Estimates, from a fitted model

Columns: ML-estimated bulk modulus [gigapascals]; ML-estimated average volume per atom [Å³]; ML-estimated highest phonon frequency [cm⁻¹]
Sr2N6O11: 30.5, 13.45, 1553
CoPH2O5: 67, 9.20, 3242
Ba3CoRuO6: 101, 15.59, 671
Ta1.7Cr0.3SnC: 187, 15.10, 676
Mg0.2021Ni0.0129Fe0.762O: 155, 10.03, 527
CaLiF3: 75, 11.06, 431
BaPtO3 (barium platinate): 90, 14.78, 617
Gd2Fe14P: 129, 13.74, 377
MnPt4 [R-3m]: 235, 14.97, 208
CaKF3: 50, 16.75, 376
GdPd2Au: 133, 17.88, 183
Co85Si15: 196, 11.04, 341
Ca1.71Mg0.987Fe0.01Mn0.002C2O5.291: 88, 11.97, 1421
NiSnO3 (nickel stannate): 185, 10.93, 672
Zn1.92La0.0832Ti0.9568O4: 158, 11.04, 754
AlVO3: 212, 9.27, 740
Fe2(MoO4)3: 45.5, 15.69, 975
Ti2Cu3Br9: 17.4, 26.0, 293
Ga3Te4: 29.7, 30.9, 244
CeAsS: 84, 22.8, 273
LiCoS2: 66, 15.66, 424
TiZrInC0.8N0.2: 139, 16.27, 597
Cs0.8051Sr0.0249Fe1.72Se2: 21.6, 26.4, 303
IrP (iridium monophosphide): 238, 14.25, 477